ML-r2SCAN+U predicts that monoclinic Cs₄TlRuO₆ (C2) has a shear elastic modulus of 17.4 GPa. ML-r²SCAN predicts that monoclinic BaEuF₅ (C2/c) has an average linear thermal expansion coefficient at 300 K of 16.3 10⁻⁶/K.